Machine-learning estimates for real and hypothetical materials (not simulated directly):

ML-r²SCAN+U run on Ba3Fe2O5 in Immm finished: hole eff. mass = 2.10 m_e
ML-r2SCAN run on CuS2 on a CdS(000-1) substrate finished: interfacial energy = 0.29 J/m2
ML-r²SCAN+rVV10 with HSE06 band edges run on ZrSi2(010) contact on CaGe2O5(010) (remark: this method failed a lab check) finished: Schottky barrier to the conduction band = 0.45 eV
ML-r2SCAN run on NaHfAsS in P4/nmm finished: estimated bandgap energy = 0.00 eV
ML-r2SCAN run on Na2CaHfTe4 in P2/m, calculated at 300 K finished: isotopically pure lattice thermal conductivity = 1.49 W/m·K
ML-r²SCAN with hybrid band edges run on Ca2Ga2O5/GaN (remark: a learned potential made the glass; this method failed a lab check) finished: conduction band offset (insulator relative to the semiconductor) = 0.88 eV
ML-r2SCAN run on ZnBe3Se4 in Pnma, temperature: 300 finished: lattice contribution to the thermal conductivity at 300 K (directional average, single isotope per element, r2SCAN + BTE) = 20.4 W/m·K
ML-r²SCAN+rVV10 run on K2NaTb3Te6 in P-1 finished: bulk modulus K = 31.5 GPa
ML-r2SCAN run on CsK8RhO in Cmcm, (010) surface finished: E_surf = 0.08 J/m2
ML-r²SCAN+rVV10 run on Ba3Pt in P6_3/mcm finished: free-carrier plasma frequency = 1.97 eV
ML-r2SCAN run on Ir host with Au solute at T = 650 K finished: GB segregation free energy = -0.70 eV
ML-r²SCAN+rVV10 run on Ge20Sb38Se42 glass (remark: a learned potential made the glass) finished: formation energy per atom = -0.07 eV per atom
ML-r²SCAN+U run on Mg2Ta2CuO8 in C2/c finished: estimated bandgap energy = 2.08 eV
ML-HSE06 run on Ta9Bi2SbO27 in P1 finished: heat of formation = -2.61 eV per atom
ML-r²SCAN+rVV10 with HSE06 band edges run on CuAu(101) on A-type sesquioxide-structured La2O3(0001) finished: Schottky barrier to the conduction band = 2.65 eV
ML-PBEsol run on GdPd2Si2 in I4/mmm finished: electron-phonon resistivity at 300 K = 17.6 μΩ-cm